Surrogate-model predictions for real and hypothetical materials.

film of Ta3B4 on GaN (0001) by ML-r²SCAN -> interface energy 1.20 J/m²
film of PdZn on 6H-SiC (0001) by ML-r²SCAN -> interface energy 1.69 J/m²
film of PdSn on GaSb (110) by ML-r²SCAN -> interface energy 0.57 J/m²
film of WIr on GaN (0001) by ML-r²SCAN -> interface energy 2.19 J/m²